Rough figures, taken from calculations and perturbed at random

Task: estimate the approximate HSE06 result for F on O's site next to N on O's site in HfO2 (space group Pca21).
Answer: pairing energy (positive means attraction) for EF at the CBM -0.07 eV